| compound | space group | functional | electron polaron coupling constant α |
|---|---|---|---|
| BiGeSbO₆ | P312 | ML-DFT (r2SCAN) | 1.9 |
| SrLaAgTeS2 | Cmcm | ML-r2SCAN+rVV10 and r2SCAN | 2.3 |
| Zr₃TcTe₂SeO₁₄ | C2/c | ML-DFT (r2SCAN) | 4 |
| K2GeO3 | Pnma | ML-DFT (r2SCAN) | 3.2 |
| Ba₂BeGe₂O₇ | P4̄2₁m | ML-DFT (r2SCAN) | 2.2 |
| Ge4Se3S | Pmn21 | ML-DFT (r2SCAN) | 0.5 |
| Ca₃Ti₅Zn₂O₁₅ | Ama2 | ML-DFT (r2SCAN) | 3.6 |
| LiNbCoAl | P2₁ | ML-DFT (r2SCAN) | 0.28 |
| Na₂SnSeO₆ | P2₁/c | ML-DFT (r2SCAN) | 1.6 |
| RbZnPO₄ | P2₁ | ML-DFT (r2SCAN) | 3.6 |
| MgWO₄ | P2/m | ML-r2SCAN+U | 3.4 |
| SrRhF₆ | P1̄ | ML-DFT (r2SCAN) | 10 |
| RbTlBr₃ | P2₁/m | ML-r2SCAN+rVV10 and r2SCAN | 5 |
| BaIn₂O₄ | Fd3̄m | ML-DFT (r2SCAN) | 1.3 |
| Ca4Sn6Sb2S19 | P21 | ML-r2SCAN+rVV10 and r2SCAN | 1.8 |
| ordered Ba₁.₅Sr₁.₅ScSbF | Pba2 | ML-r2SCAN+rVV10 and r2SCAN | 1.2 |
| CdTlAlTe3Se | P1 | ML-r2SCAN+rVV10 and r2SCAN | 0.5 |
| SbO(SO₄) | P1̄ | ML-DFT (r2SCAN) | 3.6 |
| ordered SrAgAs₀.₅P₀.₅ | P6̄m2 | ML-r2SCAN+rVV10 and r2SCAN | 0.37 |
| K₃ScMo₃O₁₂ | R3̄ | ML-DFT (r2SCAN) | 8 |
| ZrCdC₃N₆ | R3 | ML-DFT (r2SCAN) | 3.5 |
| LaBiTa₂O₈ | I4̄m2 | ML-DFT (r2SCAN) | 3.5 |
| Ce(SO₄)₂ | Pnma | ML-DFT (r2SCAN) | 11 |
| Sn₂O(NO₄)₂ | P1̄ | ML-DFT (r2SCAN) | 3.5 |